## Pd$_4$Ir$_6$Cu$_2$Fe$_3$Ca$_3$ [#123]
ML-r²SCAN results
plasma frequency: 3.09 eV

## amorphous Al60Si21Mg14La5 oxide
ML-r²SCAN results
remark: a learned potential made the glass
energy of formation per atom: -3.09 eV atom⁻¹

## YAgMo$_2$O$_8$ (silver yttrium molybdate) [#12]
ML-HSE06 results
high-frequency dielectric constant: 4.07

## amorphous Co$_{69}$B$_{22}$Hf$_9$
ML-r²SCAN results
remark: a learned potential made the glass
ΔE$_{form}$: -0.07 eV atom⁻¹